# Estimates from a network trained on simulations for materials that may not exist (not simulated directly)

According to ML-r²SCAN, Be1 O6 P1 V1 in P2_1/c, #14 has an elastic constant (C11) of 131 GPa.
At the ML-r²SCAN level, As3 Dy1 Hg3 O12 in Pm, #6 shows an elastic constant (C11) of 120 GPa.
According to ML-r²SCAN, Cr1 Ni5 Pt6 in Immm, #71 has an elastic constant (C11) of 322 GPa.
According to ML-r²SCAN, Fe4 Ga1 Sc5 in P4/mmm, #123 has an elastic constant (C11) of 115 GPa.
At the ML-r²SCAN+rVV10 level, Fe1 Te2 Y6 in P-62m, #189 shows an elastic constant (C11) of 100 GPa.
At the ML-r²SCAN level, B3 Fe4 Zn1 Zr1 in C2/m, #12 shows an elastic constant (C11) of 326 GPa.
According to ML-r²SCAN, N7 Ti3 Zr14 in P6_222, #180 has an elastic constant (C11) of 295 GPa.
At the ML-r²SCAN level, Al3 Rh2 Zr2 in R-3m, #166 shows an elastic constant (C11) of 239 GPa.
At the ML-r²SCAN level, Ca2 Cu4 Ge3 Mn1 in P-4m2, #115 shows an elastic constant (C11) of 139 GPa.
At the ML-r²SCAN level, YPd5Hf2 in I4/mmm shows an elastic constant (C11) of 217 GPa.
According to ML-r²SCAN+U, SrCrO3 (strontium chromite) in Pm-3m, #221 has an elastic constant (C11) of 341 GPa.
According to ML-r²SCAN+rVV10, ZnCdH12C8O10 in P-1, #2 has an elastic constant (C11) of 50 GPa.